Properties predicted by machine learning for possibly hypothetical materials (not first-principles results).

ML-DFT (r2SCAN) run on Cu₃TaSe₂S₂ (Cmm2) finished: ionic contribution to the dielectric constant = 0.27
ML-DD-r²SCANH with spin-orbit coupling run on As₄Pb₈Se₇O₇ (C2/c) finished: lowest direct band-to-band transition energy minus band gap in DD-r2SCANH = 0.05 eV
ML-HSE06 + spin-orbit coupling run on AlAs0.625P0.375/Si on Ge(110) finished: predicted bandgap of Si = 0.9 eV
ML-DFT (r2SCAN) run on BaZr₂Ni (R3m) finished: interband ε2 at 2 eV = 17